{"compound": "monoclinic Ge4Mg3Y2", "space_group": "C2/m", "method": "ML-r2SCAN", "rms Fermi velocity [×10⁵ m/s]": 5.00}
{"compound": "orthorhombic CaLa2Pd3", "space_group": "Cmmm", "method": "ML-r2SCAN", "rms Fermi velocity [×10⁵ m/s]": 5.63}
{"compound": "orthorhombic BC3Sc3", "space_group": "Cmcm", "method": "ML-r2SCAN", "rms Fermi velocity [×10⁵ m/s]": 3.57}
{"compound": "La6PdSe3S2", "space_group": "P2/m", "method": "ML-r2SCAN", "rms Fermi velocity [×10⁵ m/s]": 3.16}
{"compound": "Zr2ZnC", "space_group": "Cmcm", "method": "ML-r2SCAN", "rms Fermi velocity [×10⁵ m/s]": 3.67}
{"compound": "triclinic B4NiTi", "space_group": "P1", "method": "ML-r2SCAN", "rms Fermi velocity [×10⁵ m/s]": 2.52}
{"compound": "Ru2Pt4Au", "space_group": "C2/m", "method": "ML-r2SCAN", "rms Fermi velocity [×10⁵ m/s]": 3.21}
{"compound": "HfCu6Rh2", "space_group": "C2/m", "method": "ML-r2SCAN", "rms Fermi velocity [×10⁵ m/s]": 5.10}
{"compound": "orthorhombic BiGaMg", "space_group": "Pnma", "method": "ML-r2SCAN+rVV10", "rms Fermi velocity [×10⁵ m/s]": 6.42}
{"compound": "orthorhombic Hf6MnNb5", "space_group": "Cmmm", "method": "ML-r2SCAN", "rms Fermi velocity [×10⁵ m/s]": 2.92}
{"compound": "tetragonal Al3BaPt", "space_group": "I4mm", "method": "ML-r2SCAN", "rms Fermi velocity [×10⁵ m/s]": 6.29}
{"compound": "tetragonal FeLaOP", "space_group": "P4/nmm", "method": "ML-r2SCAN", "rms Fermi velocity [×10⁵ m/s]": 2.69}